Q: What does ML-r²SCAN+rVV10 give for a (11-20) slab of Ge$_2$SeCl$_2$ (space group R3m)?
A: The ionisation energy is 5.62 eV.

Task: estimate the ML-r²SCAN+D3 result for a-Te-As-Ga-Sb-Se (15 at.% As, 10 at.% Ga, 8 at.% Sb and 3 at.% Se, balance Te) (remark: a learned potential made the glass).
Answer: E$_{form}$ -0.02 eV/atom

Task: estimate the ML-hybrid DFT (HSE06) result for a-Te-Si (33 at.% Si, balance Te) (remark: a learned potential made the glass).
Answer: estimated band gap (tail states excluded) 1.79 eV

Q: What does ML-r²SCAN+rVV10 give for In4O6F (space group P-43m)?
A: The estimated VBM–CBM gap is 0.00 eV.

Task: estimate the ML-DFT (r2SCAN) result for a neutral Lu-site vacancy in Lu$_{10}$Ge$_7$ (space group P-31m) (lutetium chemical potential at its upper limit).
Answer: ΔE$_f$ 2.12 eV

Q: What does ML-DFT (r2SCAN) give for amorphous tin hafnium zinc gallium oxide (Hf/(Sn+Hf+Zn+Ga) = 0.38, Zn/(Sn+Hf+Zn+Ga) = 0.1, Ga/(Sn+Hf+Zn+Ga) = 0.07) (remark: a learned potential made the glass)?
A: The static relative permittivity is 15.9.

Q: What does ML-r²SCAN with HSE06 band edges give for CaGe on c-BN(110) (remark: this method failed a lab check)?
A: The electron Schottky barrier is 1.69 eV.

Q: What does ML-DFT (r2SCAN) give for a-S-Ge-Se-In (27 at.% Ge, 15 at.% Se and 14 at.% In, balance S) (remark: a learned potential made the glass)?
A: The static relative permittivity is 14.1.

Q: What does ML-r²SCAN+rVV10 give for monolayer Sb$_2$Te$_3$ contacted by Cd (10-10)?
A: The unrelaxed work of adhesion is 0.45 J m-2.

Q: What does ML-r²SCAN+rVV10 with HSE06 band edges give for a Ga-on-Sb antisite defect in Ba$_3$Ga$_3$Sb$_5$ (space group R-3c) (in the growth regime where the defect forms most readily) (remark: further charges may be stable)?
A: The formation energy for E$_F$ in the middle of the band gap is 1.11 eV.

Q: What does ML-r²SCAN+rVV10 give for a (001) slab of CsRbCdSnSe$_4$ (space group I222)?
A: The ionisation energy is 4.15 eV.

Q: What does ML-r²SCAN+rVV10 give for a neutral Tm-site vacancy in Tm$_2$CdTe$_3$S (space group Fd-3m) (thulium chemical potential at its upper limit)?
A: The ΔE$_f$ is 7.23 eV.

Q: What does an ML model of the study of a defect (r²SCAN, against HSE06's band edges, with one trapped carrier's self-interaction removed) give for a Cd atom occupying a Cu lattice site in Cu(OH)Br (space group P2$_1$/c) (remark: further charges may be stable)?
A: The energy of formation of the defect with the Fermi energy at the gap centre, in the growth limit that favours it is 1.18 eV.

Task: estimate the ML-r²SCAN+rVV10 result for a ZrN (100)/CuGaSe$_2$ (101) stack (remark: this method failed a lab check).
Answer: work of separation 1.22 J m-2

Task: estimate the ML model of the study of adsorption in HSE06+D4 (starting from r²SCAN's structures) result for a (001) slab of Co$_3$Ge$_2$As (space group Pnma).
Answer: O adsorption energy (HSE06+D4) 0.54 eV

Q: What does ML-r²SCAN with HSE06's shift give for amorphous titanium tantalum calcium oxide (Ta/(Ti+Ta+Ca) = 0.33, Ca/(Ti+Ta+Ca) = 0.12) (remark: a learned potential made the glass; this method failed a lab check)?
A: The estimated Tauc band gap is 4.22 eV.

Task: estimate the ML-DFT (r2SCAN) result for Co-Fe-B amorphous alloy (22 at.% Fe and 8 at.% B, balance Co) (remark: a learned potential made the glass).
Answer: E$_{form}$ 0.06 eV/atom

Q: What does ML-r²SCAN+rVV10 give for monolayer PtS$_2$ contacted by Cu (100)?
A: The unrelaxed work of adhesion is 1.40 J m-2.

Q: What does ML-DFT (r2SCAN) give for Ir solute in Al at 750 K?
A: The grain boundary segregation free energy is -0.62 eV.

Q: What does ML-DFT (r2SCAN) give for a dilute Sb solute in Pd (space group Fm-3m)?
A: The solution energy relative to the elemental solute is -1.73 eV.

Q: What does ML-DFT (r2SCAN) give for La$_6$ZrRh$_2$Ag (space group R3)?
A: The formation enthalpy is -0.33 eV/atom.

Task: estimate the ML-r²SCAN+rVV10 with HSE06 band edges result for Fm-3m Fe3Al(100) on R-3m TlErS2(0001), fit 2 (remark: this method failed a lab check; 4f levels left out).
Answer: electron Schottky barrier 0.77 eV

Task: estimate the ML model of a dielectric-dependent hybrid + spin-orbit coupling result for a LaYO$_3$/PbZrO$_3$ heterostructure grown on AgNbO$_3$(001) (remark: this method failed a lab check).
Answer: ΔE$_c$ (PbZrO$_3$ relative to LaYO$_3$) -2.85 eV

Task: estimate the ML-DFT (r2SCAN) result for Cu$_2$CoGeO$_4$ (space group P2/m) (temperature: 300).
Answer: direction-averaged phonon thermal conductivity of the isotopically pure crystal at 300 K from the Boltzmann transport equation with r2SCAN 31.4 W m-1 K-1

Q: What does ML-DFT (r2SCAN) give for W$_5$CdB$_{18}$ (space group P3m1)?
A: The unscreened plasma frequency is 2.87 eV.

Q: What does ML-r²SCAN+rVV10 give for a hexagonal BN (0001)/Ge$_3$N$_4$ (10-10) stack (remark: this method failed a lab check)?
A: The work of separation is 0.49 J m-2.

Task: estimate the ML-r²SCAN with hybrid band edges result for the amorphous Zr$_{0.6}$Dy$_{0.4}$O$_{1.8}$/4H-SiC heterojunction (remark: a learned potential made the glass; this method failed a lab check; 4f levels left out).
Answer: conduction band discontinuity (Zr$_{0.6}$Dy$_{0.4}$O$_{1.8}$ relative to 4H-SiC) 0.27 eV

Q: What does ML-DFT (r2SCAN) give for Zn2Pd2W3MoSe16 (space group Cmm2)?
A: The high-frequency dielectric constant ε$_∞$ (r2SCAN) is 7.21.

Task: estimate the ML-r²SCAN+rVV10 result for a BaF$_2$ (110)/YSF (10-10) stack (remark: this method failed a lab check).
Answer: work of separation 0.54 J m-2

Task: estimate the ML-hybrid DFT (HSE06) result for HfPd2Au (space group I4/mmm).
Answer: estimated VBM–CBM gap 0.00 eV

Q: What does ML-DFT (r2SCAN) give for TiPdPb$_{30}$O$_{34}$ (space group I4mm)?
A: The mean linear CTE at 300 K is 10.9 ppm/K.

Task: estimate the ML-r²SCAN+rVV10 result for Cd$_2$Sn$_2$Bi$_3$N (space group C2).
Answer: rigidity modulus 14.8 GPa